orthorhombic Sc6Au5Cu [#65] by ML-r2SCAN -> imaginary part of the interband dielectric function at 0.75 eV 30
trigonal Ba3ZnAg2Sn7Pt3 [#164] by ML-r2SCAN -> estimated E_gap with SO coupling 0.0 eV